Approximate values from a learned model (not simulated directly):

[ML-r2SCAN+rVV10] a-(SiO2)0.55(MgO)0.27(TiO2)0.18 (remark: a learned potential made the glass): energy of formation = -3.02 eV per atom
[ML-DFT (r2SCAN)] Ca65La21B8P6 metallic glass (remark: a learned potential made the glass): energy of formation = -0.07 eV per atom
[ML-r2SCAN+rVV10] a-(GeO2)0.83(SiO2)0.17 (remark: a learned potential made the glass): energy of formation = -1.93 eV per atom
[ML-DFT (r2SCAN)] Co53Hf31B16 metallic glass (remark: a learned potential made the glass): energy of formation = -0.20 eV per atom
[ML-r2SCAN+rVV10] a-Si0.84Al0.16O1.021N0.599 (remark: a learned potential made the glass): energy of formation = -2.19 eV per atom
[ML-r2SCAN+rVV10] a-As24Sb39Te37 (remark: a learned potential made the glass): energy of formation = 0.07 eV per atom
[ML-DFT (r2SCAN)] Zr55Y26Mg19 metallic glass (remark: a learned potential made the glass): energy of formation = 0.15 eV per atom
[ML-DFT (r2SCAN)] amorphous Fe73Nb15B12 (remark: a learned potential made the glass): energy of formation = 0.09 eV per atom